Estimates, from a fitted model

# ML-estimated fundamental gap [electronvolts]
Y2SrGe3O10, 5.11
BaCoSF, 1.27
BaI₀.₉₇ClO₀.₀₃, 5.81
RbInTe2, 1.88
Eu₂Ge₂O₇, 3.47
Ba₁₀ErCoAs₄O₇, 1.12
Pnma La0.6Sc0.4RhO3, 1.44
Cu0.96I0.04RhO2, 1.94
Ba1.14Sr1.86SnO, 0.52
BiSClO₃, 3.36
Na1.96Rb0.04Te, 2.39
Nb₂NiS₅, 0.28
LiCu3Pb2S6, 1.00
Y3Fe(SO)3, 1.50
RbTi(CuS₂)₂, 1.69
RbEr2AsS6.58Se0.42, 2.25